We used a machine-learned model to estimate what the named method would give for every value below; these are not calculations or measurements. Some random noise has been added.

This section concerns the Sn-La pair (Sn_Ge–La_Ge) in quartz-type GeO₂, whose E_bind (neutral pair from neutral constituents, isolated defects minus complex) in ML-HSE06 is about 0.3 eV.
When the Ta–Fe complex (Ta<sub>In</sub>–Fe<sub>In</sub>) in CuAu-I ordered In<sub>0.5</sub>Ga<sub>0.5</sub>As (P-4m2, #115, an ordered alloy) is treated with ML-HSE06, the binding energy E<sub>b</sub> (isolated defects minus complex) for neutral pair from neutral constituents is 0.0 eV.
According to ML-HSE06, the E_b (neutral pair from neutral constituents, positive if bound) for Y on C's site next to interstitial Fe in C (Fd-3m) equals about 7.0 eV.
Estimated binding energy of the complex (positive means attraction) for neutral pair from neutral constituents for Na_i–Mn_i in tetragonal SrTiO3 (ML-HSE06): about 1.0 eV.
ML-HSE06 predicts the binding energy Eb for neutral defects (positive means attraction) for the Sb_O–Si_O pair in alpha-Al2O3 (R-3c) to be 2.2 eV.
Modelling a vanadium substitutional on In next to an interstitial Ni atom in cubic indium sesquioxide with ML-HSE06, one finds that the binding energy (positive if they attract) (between neutral defects) is 0.99 eV.
Q: What is the ML-HSE06 binding energy Eb (positive = bound) for neutral pair from neutral constituents for a complex of an O-site vacancy and a P-for-Zr substitution in monoclinic ZrO₂ (P2₁/c)? A: 0.6 eV.
Turning to an interstitial Cr atom neighboring a Li dopant on a Ce site in fluorite ceria, the ML-HSE06 association energy (positive if bound) for neutral defects amounts to 5.1 eV.
